{"formula": "Bi4Hg2CdTe5Se10", "sg": "I-42d", "xc": "ML-HSE06", "electronic permittivity": 14.0}
{"formula": "Cr2Na2SiO6", "sg": "Pnma", "xc": "ML-r²SCAN", "formation energy [eV per atom]": -2.52}
{"formula": "SrTi2O5", "sg": "C2", "xc": "ML-HSE06", "static dielectric constant": 41.9}
{"formula": "(101)-oriented Sn2MgC surface", "sg": "Cmcm", "xc": "ML-r²SCAN", "work function [eV]": 4.08}
{"formula": "GaZn2AgSe4", "sg": "I-4", "xc": "ML-HSE06+D3", "estimated band gap [eV]": 1.76}
{"formula": "(112)-oriented Ga4Cu2Hf3 surface", "sg": "Cm", "xc": "ML-r²SCAN", "surface energy [J/m²]": 1.69}
{"formula": "Cd2Ca4Sr3S9", "sg": "Pmm2", "xc": "ML-r2SCAN+rVV10", "remark": "without LO-TO splitting", "highest zone-center phonon [cm⁻¹]": 318}
{"formula": "Sn(110)/FeAl6(100) interface, coincidence cell 2", "xc": "ML-r2SCAN+rVV10", "remark": "this method failed a lab check", "work of separation [J/m²]": 1.67}
{"formula": "Lu3O4I", "sg": "Cmcm", "case": "temperature: 300", "xc": "ML-r²SCAN", "mean lattice thermal conductivity with one isotope of each element at 300 K by the Boltzmann equation in r2SCAN [W/(m K)]": 5.5}
{"formula": "(10-15)-oriented Al2C surface", "sg": "P-3m1", "xc": "ML-r²SCAN", "work function [eV]": 3.85}
{"formula": "CaB12C2", "sg": "Imma", "case": "S_C center", "xc": "ML-r2SCAN with HSE06 band edges", "remark": "further charges may be stable", "transition level above valence band (0/-1) [eV]": 2.34}
{"formula": "(0001)-oriented Ti4BaS8 surface", "sg": "R-3m", "xc": "ML-RPBE", "adsorption energy of H by RPBE [eV]": 0.52}
{"formula": "Cr6Dy11CaS24", "sg": "R-3", "case": "neutral V_S center, S-rich", "xc": "ML-r²SCAN", "formation energy [eV]": 3.64}
{"formula": "As2Te3(100)/Ge3N4(10-10) interface", "xc": "ML-r2SCAN+rVV10", "remark": "this method failed a lab check", "work of separation [J/m²]": 0.94}
{"formula": "CuSe2(010)/AgAlSe2(101) contact", "xc": "ML-r2SCAN+rVV10 with HSE06 band edges", "remark": "this method failed a lab check", "electron barrier [eV]": 1.45}
{"formula": "CuAu(101)/CdF2(110) (fluorite type) interface", "xc": "ML-r2SCAN+rVV10 with HSE06 band edges", "electron barrier [eV]": 1.02}